Machine-learning estimates, not calculations

Task: estimate the surrogate r2SCAN+rVV10 result for hexagonal WC (10-11)/fluorite-type PtIn2 (110).
Answer: work of separation W_sep 2.7 J m-2